formula; space group; system; theory; close anti-site pair energy [eV]
Pt3CuZn; C2/c; pair of Pt_Cu and Cu_Pt antisite defects, charge: 0; ML-r2SCAN meta-GGA; 0.34
Zr2AlGe; Amm2; pair of Al_Ge and Ge_Al antisite defects, charge: 0; ML-r2SCAN meta-GGA; 0.38
Sc2Si2O7; P21/c; pair of Si_Sc and Sc_Si antisite defects, charge: 0; ML-r2SCAN meta-GGA; 4.02
Sr2YFe3O8; P4/mmm; pair of Sr_Y and Y_Sr antisite defects, charge: 0; ML-r2SCAN+U; 0.96
Ge3RuO8; Immm; Ru and Ge on each other's sites, charge: 0; ML-r2SCAN meta-GGA; -0.10
beta-BiTaO4; -; pair of Bi_Ta and Ta_Bi antisite defects, charge: 0; ML-r2SCAN meta-GGA; 2.30
SbO(NO4); P212121; pair of N_Sb and Sb_N antisite defects, charge: 0; ML-r2SCAN meta-GGA; 5.45
Sr2CaPd3O6; Fmmm; pair of Sr_Ca and Ca_Sr antisite defects, charge: 0; ML-r2SCAN meta-GGA; 0.51